Surrogate-model predictions

Task: estimate the ML-predicted HSE06 result for interstitial lithium paired with an extra, interstitial oxygen atom in cubic Sc2O3 (remark: shallow levels aren't counted).
Answer: depth of the +2/+1 level below the CBM 5.14 eV

Task: estimate the ML-estimated DFT-HSE06 result for O-site C paired with interstitial vanadium in m-HfO2 (remark: shallow levels aren't counted).
Answer: transition level (+5/+3) below E_c 3.7 eV